Rough figures, taken from calculations and perturbed at random

| Crystal | Symmetry | Case | Method | Remark | Result |
|---|---|---|---|---|---|
| 4H-SiC | - | W diffusing interstitially, neutral | approximate r²SCAN | - | Em in the (0 0 1) plane 2.56 eV |
| monoclinic HfO2 | P21/c | Al on Hf's site next to S on O's site | approximate HSE06 | Al_Hf–S_O(+7) has rearranged away from the named sites; the host may rearrange around Al_Hf–S_O(+7); Al_Hf–S_O(+7) may not be converged; the host may rearrange around Al_Hf(+1); the host may rearrange around S_O(+6); S_O(+6) may not be converged; a level of Al_Hf–S_O may be missing | complex binding energy (> 0 is attractive) for Al_Hf^+1 + S_O^+6 ⇌ (Al_Hf–S_O)^+7 3.92 eV |
| wurtzite GaN | P63mc | Zn on Ga's site next to interstitial F | approximate HSE06 | Zn_Ga–F_i can rearrange into a lower defect; F_i can rearrange into a lower defect | complex binding energy (> 0 is attractive) for neutral defects 1.38 eV |
| m-ZrO2 | - | Mg-for-Zr substitution neighboring a Ti-for-Zr substitution (Mg_Zr–Ti_Zr) | approximate HSE06 | the host may rearrange around Mg_Zr–Ti_Zr(+2); the host may rearrange around Mg_Zr–Ti_Zr(+1) | ε(+1/+2) − Ev 0.37 eV |
| ordered Hf0.5Zr0.5O2 | Pc | hafnium–oxygen divacancy (V_Hf–V_O), an ordered alloy | approximate HSE06 | the host may rearrange around v_Hf–v_O(+1); the host may rearrange around v_Hf–v_O(0) | ε(0/+1) − Ev 1.82 eV |